Au3Hf on HfSiO4 was studied in ML-r²SCAN (remark: a learned potential made the glass), where its work of adhesion W_ad for rigid separation equals 1.13 J m-2. V3W on SiO2 was studied in ML-r²SCAN (remark: a learned potential made the glass), where its work of adhesion W_ad for rigid separation equals 2.49 J m-2. Within ML-r²SCAN, PbPd on amorphous SiO2 (remark: a learned potential made the glass) is found to have a work of adhesion W_ad for rigid separation of 0.04 J m-2. crystalline HfTi on amorphous ZrO2 with 4.5 O/nm² between them was studied in ML-r²SCAN (remark: a learned potential made the glass), where its work of adhesion W_ad for rigid separation equals 4.12 J m-2. Within ML-r²SCAN, Mg3Ti on Al2O3, interfacial oxygen 4.5 nm⁻² (remark: a learned potential made the glass) is found to have a work of adhesion W_ad for rigid separation of 2.46 J m-2. crystalline Ti3Ta on HfO2 was studied in ML-r²SCAN (remark: a learned potential made the glass), where its work of adhesion W_ad for rigid separation equals 4.29 J m-2. Within ML-r²SCAN, crystalline Ru3Ti on amorphous ZrO2 with 2 O/nm² between them (remark: a learned potential made the glass) is found to have a work of adhesion W_ad for rigid separation of 3.38 J m-2. V3Nb on HfSiO4, interfacial oxygen 7 nm⁻² was studied in ML-r²SCAN (remark: a learned potential made the glass), where its work of adhesion W_ad for rigid separation equals 1.66 J m-2. crystalline WMoN2 on Al2O3, interfacial oxygen 7 nm⁻² was studied in ML-r²SCAN (remark: a learned potential made the glass), where its work of adhesion W_ad for rigid separation equals 2.97 J m-2. Within ML-r²SCAN, ReMg on ZrO2 (remark: a learned potential made the glass) is found to have a work of adhesion W_ad for rigid separation of 2.30 J m-2. Within ML-r²SCAN, AgNi on HfSiO4 (remark: a learned potential made the glass) is found to have a work of adhesion W_ad for rigid separation of 0.37 J m-2. Within ML-r²SCAN, BiRu on Al2O3, interfacial oxygen 2 nm⁻² (remark: a learned potential made the glass) is found to have a work of adhesion W_ad for rigid separation of 0.91 J m-2.